Surrogate-model predictions

compound  space group  system  method  remark  result
ferroelectric orthorhombic HfO2  -  interstitial H as a nearest neighbour of an extra Na atom between lattice sites  estimated HSE06  shallow levels aren't counted  location of ε(+2/0) above the valence band edge 3.8 eV
monoclinic Ga2O3  -  Mo on Ga's site next to Sn on Ga's site  ML-predicted HSE06  shallow levels aren't counted  transition level above valence band (+4/+3) 1.01 eV
GeO2  P42/mnm  migration of interstitial molybdenum, rutile, charge +6  ML-HSE06  -  long-range migration barrier 1.59 eV
w-AlN  -  1NN complex of the K-on-Al substitution with a single Al vacancy  ML-estimated HSE06  shallow levels aren't counted  transition level above valence band (-1/-2) 2.59 eV
2H-WSe2  P63/mmc  N on the Se site paired with Si on the W site  surrogate HSE06  shallow levels aren't counted  transition level below conduction band (-2/-3) 0.17 eV
4H-SiC  P63mc  Ca substituting for Si next to Te in place of one Si atom  estimated HSE06  -  binding energy when E_F lies at the valence band's top 0.05 eV
GaSb  F-43m  +1 state of the interstitial Br atom, zinc-blende  estimated HSE06  -  migration enthalpy 1.16 eV
HfZrO4  Pc  Hf on O's site next to a vacancy of O, an ordered alloy  estimated HSE06  -  complex binding energy, Hf_O(0) + v_O(+1) → Hf_O–v_O(+1) 1.46 eV
TaN  -  Na(N) diffusing via V(N), WC-type  ML-estimated r2SCAN  -  rate-limiting migration barrier 4.41 eV
CdTe  -  interstitial Be atom in charge state +2, zinc-blende  ML-estimated r2SCAN  -  diffusion barrier 0.66 eV
silicon  -  Cl_i interstitial paired with a hydrogen interstitial  ML-estimated HSE06  -  equilibrium binding energy at mid-gap 1.27 eV
hexagonal GaN  -  La on Ga's site next to a vacancy of N  ML-HSE06  shallow levels aren't counted  0/-1 thermodynamic level below the CBM 0.09 eV
alpha-Al2O3  R-3c  C atom occupying an Al site next to a Fe atom at an interstitial site  ML-HSE06  -  binding energy, neutral complex from neutral partners 3.17 eV
ZrO2  -  Sb interstitial in the -1 charge state, tetragonal  ML-r2SCAN  -  migration barrier 0.9 eV
zinc-blende ZnSe  -  substitutional La on the Zn sublattice diffusing with a Zn vacancy carrying total charge -1  ML-r2SCAN  -  migration enthalpy 1.82 eV
α-quartz SiO2  -  one Cu atom in an interstitial position paired with a single P atom replacing Si at nearest-neighbour distance  ML-estimated HSE06  -  binding energy (positive if they attract) (Fermi level at mid-gap) -1.2 eV
C  Fd-3m  one C atom in an interstitial position next to a single Ag atom replacing C  ML-estimated HSE06  -  binding energy (positive if they attract) (between neutral defects) 5.13 eV
bixbyite In2O3  Ia-3  Li at a site normally held by In and the Be-on-In substitution side by side  ML-estimated HSE06  -  binding energy (positive if they attract) (between neutral defects) 1.35 eV
litharge-type SnO  -  In on Sn's site next to Ta on Sn's site  ML-HSE06  -  neutral binding energy 0.87 eV
bixbyite Y2O3  -  N_i^+3  ML-predicted r2SCAN  -  activation energy for migration 0.97 eV
cubic ZnTe  -  complex of a fluorine atom occupying a tellurium site and phosphorus substituting for tellurium  estimated HSE06  -  E_B (neutral) 2.24 eV
anatase TiO2  -  P on Ti's site next to Y on Ti's site  surrogate HSE06  -  neutral complex dissociation energy 3.06 eV
zinc-blende BAs  -  substitutional Mg on the B site and the Cu-on-B substitution on neighbouring sites  surrogate HSE06  -  binding energy of the neutral pair 0.64 eV
tetragonal SrTiO3  -  nearest-neighbor pair of silicon at a titanium site and lanthanum at a titanium site  ML-predicted HSE06  -  binding energy (positive if they attract) (between neutral defects) 0.23 eV